Estimates, from a fitted model

Each compound, then its ML-estimated C_44 [gigapascals]
Cl₅Si₃: 4.01
Sr₂P₃Pd [P6/mmm, no. 191]: 36.8
AuSe₃: 17.5
Pt₁₁Hf₉: 69
Sn0.3In0.7: 12.2
fluorine (F) [Im3̄m, no. 229]: 1.59
MnY₈Si₆Ge: 59
NaClF₄ [I4/mcm, no. 140]: 6.9
GaBa₄SiAs₅: 21.0
BiCs: 6.3
Ti₂Sc₂O₇: 91
CdKSb₃F₁₂: 14.3
Ta0.68Fe0.32: 84
V₀.₈Cr₀.₂: 40.5
GeSeO: 18.5
CaIF: 13.2
Co₀.₈Ti₁.₂: 70
SrLiF3: 50
Au₆PdCr: 45.7
Cd₃Al₆Ca₂Se₁₄: 21.3
Ho3Ni3Sb4: 54
Al₃Dy [Pm3̄m, no. 221]: 66
Ca₀.₄Sr₀.₆H₂O₂ [P3̄m1, no. 164]: 12.6
LaNa₂Cs₂Cl₇: 7.5
YbB2Rh2C: 48.2
FeP₃: 125
CaLiF₃: 45.2
vanadium digermanide (VGe₂): 101
DyNi2Ga2C: 55
BaIr7: 122
BiAl₀.₉₅In₀.₀₅O₃ [R3c, no. 161]: 62
TiN₀.₁₈₂C₀.₇₂₈: 194